{"formula": "MgMo₂O₅", "sg": "#63", "xc": "ML-r2SCAN+U", "remark": "without LO-TO splitting", "top zone-centre optical mode [cm-1]": 778}